These calculated values have been blurred a little, so none is exact.

Using approximate HSE06 hybrid DFT, we find that the metastable (4−/5−) transition level above the valence band for Ta on Hf's site next to interstitial O in HfZrO4 (Pc, an ordered alloy) (remark: the host may rearrange around Ta_Hf–O_i(-4); some electrons of Ta_Hf–O_i(-4) may be the host's own) is about 5.8 eV.
In the case of Sn for Si in plane 3 (site 1, with 4 Si as neighbours) at a contact of amorphous Ti0.50Si0.50 on Si, sample 17, the change in n-type Schottky barrier height from approximate HSE06 + spin-orbit coupling is about 0.03 eV.
The approximate r2SCAN meta-GGA value of the segregation energy from bulk GaAs for boron sitting on gallium or indium sites where the In₀.₂₅Ga₀.₇₅As layer meets the underlying GaAs(001) (0.78 × 10¹⁴ atoms per square centimeter) is -0.1 eV.
The Eb(sol–vac) (attraction positive) obtained with approximate r2SCAN meta-GGA for Ru migration by the vacancy mechanism in Al (Fm-3m, fcc, on Al's site, paired with a vacancy of Al) is 0.09 eV.
The approximate HSE06 hybrid DFT prediction for the complex binding energy (positive = bound) for neutral defects of calcium on the gallium site paired with calcium on the gallium site in GaN is -0.4 eV.
For In in an hcp Co matrix (T = 600 K), approximate r2SCAN meta-GGA gives the ΔG_seg at grain boundaries as -0.6 eV.
Modelling interstitial H at the In₀.₂₅Ga₀.₇₅As/GaAs(001) interface (1.56 × 10¹⁴ atoms per square centimeter) with approximate HSE06 hybrid DFT, one finds that the partition energy E_part (in In₀.₂₅Ga₀.₇₅As − in GaAs) is -0.18 eV.
Question: For substitutional Al on the Ge site at the GaAs/Ge(001) interface (1.55 × 10¹⁴ atoms per square centimeter), what is the impurity energy at the interface relative to the Ge interior in approximate HSE06 hybrid DFT? Answer: about -0.7 eV.
Result for antisite carbon on the silicon sublattice paired with boron on the silicon site in 3C-SiC, approximate HSE06 hybrid DFT level, complex binding energy (positive = bound) for neutral defects: about 0.6 eV.
Using approximate HSE06 hybrid DFT, we find that the (3+/2+) triple donor level above the valence band for the nitrogen self-interstitial in GaN is 0.13 eV.
The approximate r2SCAN meta-GGA prediction for the (1 0 0) in-plane migration barrier of H migration by the interstitial mechanism in HfO2 (P21/c, monoclinic, charge -1) (remark: The r2SCAN search in the smaller supercell gave a path whose top lies 0.5 eV above this path's highest saddle in that same cell) is 1.71 eV.
For the impurity energy at the interface relative to the Si interior of Ga in place of Ge or Si at the interface of Si0.5Ge0.5 on Si(110) (1.19×10¹⁴ per cm²) (remark: the alloy is an ordered stand-in), approximate HSE06 hybrid DFT yields -0.29 eV.
With approximate PBE0, the complex binding energy (positive = bound) for v_La[2−] + v_O[2+] ⇌ (v_La–v_O)[0] for a vacancy of La next to a vacancy of O in rhombohedral LaAlO3 (R-3c) is about 0.89 eV.
Q: What is the approximate r2SCAN meta-GGA substitutional impurity energy on the gallium site in the bulk region of Al₀.₂₅Ga₀.₇₅As, referenced to the principal interface site for germanium sitting on aluminum or gallium sites where the Al₀.₂₅Ga₀.₇₅As layer meets the underlying GaAs(001) (1.56 × 10¹⁴ atoms per square centimeter)? A: about 0.09 eV.
We report the approximate HSE06 hybrid DFT segregation energy from bulk In₀.₅Al₀.₅P for magnesium incorporated on aluminum, gallium or indium sites at the interface between In₀.₅Al₀.₅P and the In₀.₅Ga₀.₅P(001) substrate (1.55 × 10¹⁴ atoms per square centimeter) as -0.2 eV.
Within the approximate HSE06 hybrid DFT approximation, the complex binding energy (positive = bound) for neutral defects for an oxygen vacancy defect paired with nitrogen on the oxygen site in MgO takes the value about 2.20 eV.
The approximate HSE06 hybrid DFT value of the (4+/2+) transition level below the conduction band for fluorine on the oxygen site paired with chlorine on the oxygen site in monoclinic ZrO₂ (No. 14) is 4.98 eV.
Going by approximate r2SCAN meta-GGA, the ΔG_seg at grain boundaries for the Fe impurity in Ta at T = 650 K should be -1.14 eV.
